Machine-learning estimates, not calculations

monoclinic HfO2, W on the Hf site next to W substituting for Hf / estimated HSE06 (remark: shallow levels aren't counted) / ε(+4/+3) above the valence band maximum 2.34 eV